Machine-learning estimates, not calculations

1. monoclinic HfO₂ (space group #14), Pdᵢ migration, neutral charge state: ML-DFT-r2SCAN migration barrier 2.32 eV
2. diamond-cubic Ge, complex of Zn at a substitutional site and interstitial O (Zn(Ge)–Oᵢ): ML-predicted DFT-HSE06 (remark: shallow levels aren't counted) transition level ε(-/2-) measured from the VBM 0.1 eV
3. 4H-SiC (space group #186), complex of a Lu dopant on a C site and a vanadium dopant on a Si site: ML-DFT-HSE06 (remark: shallow levels aren't counted) transition level ε(2+/+) measured from the VBM 0.87 eV
4. α-quartz GeO₂, complex of a Zn dopant on a Ge site and interstitial K (Zn(Ge)–Kᵢ): ML-predicted DFT-HSE06 pairing energy (Zn(Ge)⁻ + Kᵢ⁺ ⇌ (Zn(Ge)-Kᵢ)⁰, energy released on pairing) 1.52 eV
5. beta-Si₃N₄, complex of a Re dopant on a Si site and interstitial O (Re(Si)–Oᵢ): ML-estimated DFT-HSE06 (remark: shallow levels aren't counted) acceptor ionization energy (0/-) 2.16 eV
6. diamond-cubic C (space group #227), Gaᵢ migration, neutral charge state: estimated DFT-r2SCAN migration barrier 3.11 eV
7. wurtzite GaN (space group #186), Zrᵢ migration, 2+ charge state: surrogate DFT-r2SCAN migration barrier 1.62 eV
8. bixbyite In2O3 (space group Ia-3), P on In's site next to Sn on In's site: ML-estimated DFT-HSE06 pairing energy (P(In)⁰ + Sn(In)⁺ ⇌ (P(In)-Sn(In))⁺, energy released on pairing) 0.22 eV